Within ML-HSE06, an Au vacancy defect in Au6 Rb3 Se5 Tl1 [P-62c] (remark: further charges may be stable) is found to have an E(-/0) - E_VBM of 0.51 eV.
the junction between PbGe0.75Ti0.25O3 and BaZrO3 (substrate: GdScO3(001)) was studied in an ML model of a dielectric-dependent hybrid with spin–orbit coupling (remark: this method failed a lab check), where its electron barrier from PbTi0.25Ge0.75O3 into BaZrO3 equals 1.51 eV.
amorphous Ti55As32V13 oxynitride with 23% N was studied in ML-r2SCAN (remark: a learned potential made the glass), where its estimated Eg including tail states equals 1.99 eV.
Within ML-r2SCAN+D3, Ge21Te41S38 glass (remark: a learned potential made the glass) is found to have a formation energy of -0.09 eV per atom.